# Predictions of a model fitted to DFT for real and hypothetical materials (not first-principles results)

## ZnAg2GeTe2Se2 in C2, #5, (100) surface
ML-r2SCAN+rVV10 results
ionisation energy: 5.0 eV

## SN2 in Pa-3, #205, (100) surface
ML-DFT (r2SCAN) results
ionisation energy: 6.8 eV

## C12H9Br2NO2S in P-1, #2, (010) surface
ML-r2SCAN+rVV10 results
ionisation energy: 5.6 eV

## B22P3Se4 in P-3m1, #164, (0001) surface
ML-r2SCAN+rVV10 results
ionisation energy: 6.0 eV